# A fitted model's guesses for materials that may not exist (not first-principles results)

Within ML-r²SCAN with HSE06 band edges, Ga vacancy in GaSbSe (C2/m) (in the growth that favours it most) (remark: further charges may be stable) is found to have an energy of defect formation with the Fermi level at the gap centre of 1.42 eV.
Fm-3m CdO(100) on P4/nmm BaZrN2(001) was studied in ML-r²SCAN+rVV10 with HSE06 band edges, where its VBO (CdO − BaZrN2) equals -1.19 eV.